silver(111) (Fm$\bar{3}$m) deposited on BST50(110) (I4mm) [perovskite (100)] | ML-r2SCAN+rVV10 with HSE06 band edges (remark: this method failed a lab check) | electron injection barrier 0.14 eV
Ta2Be3 (P-3m1), (01-11) surface | ML-r2SCAN | E$_{vac}$ − E$_F$ 4.37 eV
ordered Sr$_6$Sn$_{0.75}$Si$_{0.25}$O$_8$ (#164) | ML-r2SCAN | bulk modulus 90 GPa
amorphous Zr-La-Ge-O (cation ratio Zr:La:Ge = 74:14:12) | ML-r2SCAN with HSE06's shift (remark: a learned potential made the glass; this method failed a lab check) | predicted Tauc bandgap E$_g$ 5.19 eV
Hf$_2$GeO$_6$(111) surface (#14) | ML-r2SCAN+rVV10 | VBM depth below vacuum 7.29 eV
ordered P$_2$Te$_{1.5}$Se$_{1.5}$ (#57) | ML-HSE06 with spin–orbit coupling | hole effective mass 0.47 m₀
C20H15OPS2 (P-1) | ML-r2SCAN, averaged at 300 K, over all directions | avg. m$_h$* 9.5 m₀
Mn$_4$CoRu (#52) | ML-r2SCAN | shear modulus G 76 GPa
niobium pentoxide (001) (C2/c) deposited on copper indium diselenide (110) (I$\bar{4}$2d) | ML-r2SCAN+rVV10 (remark: this method failed a lab check) | work of separation 0.42 J/m²
CdMgTe (Cd content 37.5%)/cadmium telluride, coherently strained to (110)-oriented MgTe | ML-HSE06 with spin–orbit coupling (remark: this method failed a lab check) | band offset CBM(CdTe) − CBM(Cd$_{0.375}$Mg$_{0.625}$Te) -0.53 eV
LiMgAlP2 (F-43m), at 300 K | ML-r2SCAN | monoisotopic lattice thermal conductivity 15.8 W/(m·K)
SiGe$_2$Te$_4$(22$\bar{1}$) surface (#11) | ML-r2SCAN+rVV10 | VBM depth below vacuum 4.77 eV
La2NiGa2 (Cmcm) | ML-r2SCAN | predicted E$_g$ 0.00 eV
ordered AgBSe$_{1.5}$S$_{0.5}$ (#5) | ML-r2SCAN and r2SCAN+rVV10 | static dielectric constant κ 9.9
amorphous Ge-Te-As (37 at.% Te and 23 at.% As, balance Ge) | ML-r2SCAN+D3 (remark: a learned potential made the glass) | formation energy per atom 0.08 eV/atom
Dy$_2$TeS$_2$(100) surface (#62) | ML-r2SCAN+rVV10 (remark: 4f levels left out) | VBM depth below vacuum 5.62 eV
RbPa$_3$O$_2$N$_4$ (#164) | ML-HSE06 | predicted E$_g$ 2.80 eV
SrCaSn (#62), Li incorporated on the Ca sublattice (LiCa) | ML-r2SCAN with HSE06 band edges (remark: further charges may be stable) | acceptor ionization energy (-/0) 0.00 eV
In0.875Ga0.125As/InAs0.5Sb0.5 on In0.125Al0.875Sb(001) | ML-HSE06 with spin–orbit coupling (remark: this method failed a lab check) | band offset CBM(InAs$_{0.5}$Sb$_{0.5}$) − CBM(In$_{0.875}$Ga$_{0.125}$As) 0.30 eV
Zr6ZnRu5 (Immm) | ML-r2SCAN | enthalpy of formation -0.60 eV/atom
ordered Ba$_{0.2}$Ca$_{0.8}$O (#12) | ML-HSE06 | high-frequency dielectric constant 3.47
InO (indium(II) oxide) (#12) | ML-r2SCAN+rVV10 | shear modulus G 32.8 GPa
AsTeSe$_2$(100) surface (#15) | ML-r2SCAN | surface energy σ 0.08 J/m²
ScHfCuIn (#216) | ML-r2SCAN | predicted E$_g$ 0.00 eV